These calculated values have been blurred a little, so none is exact

With approximate DFT-HSE06, we obtain for Cl replacing O (ClO) in monoclinic O₂Zr (space group P2₁/c) an E(−1/0) - E_VBM of 5.04 eV.
With approximate DFT-HSE06, we obtain for C on Al's site next to Ca on Al's site in alpha-Al2O3 (space group R-3c) (remark: the host may rearrange around C_Al–Ca_Al(+2)) an E(+1/+2) - E_VBM of 0.56 eV.
Calculations on the S-Sn pair (SC–SnC) in C (space group Fd-3m) with approximate DFT-HSE06 (remark: S_C–Sn_C(0) has rearranged away from the named sites; the host may rearrange around S_C–Sn_C(0); S_C–Sn_C(0) may not be converged) yield an E(0/+1) - E_VBM of 2.84 eV.
Calculations on the N-vacancy pair (NO–VIn) in GaInO₄Zn (space group P2/m) (compositionally ordered alloy) with approximate DFT-HSE06 (remark: N_O–v_In(+4) may not be converged; N_O–v_In(+2) may not be converged) yield an E(+2/+4) - E_VBM of 0.94 eV.
With approximate DFT-HSE06, we obtain for Al on Si's site next to Al on Si's site in 3C-SiC (space group F-43m) an E(−2/−1) - E_VBM of 1.02 eV.
With approximate DFT-HSE06, we obtain for Hf on Al's site next to Hf on Al's site in wurtzite AlN (space group P63mc) an E(+1/+2) - E_VBM of 3.9 eV.
With approximate DFT-HSE06, we obtain for the Si-O pair (Si_{La}–Oᵢ) in A-type La₂O₃ an E(−1/+1) - E_VBM of 1.52 eV.
Calculations on the Hf-P pair (HfSi–PSi) in beta-N₄Si₃ with approximate DFT-HSE06 yield an E(−3/−1) - E_VBM of 5.02 eV.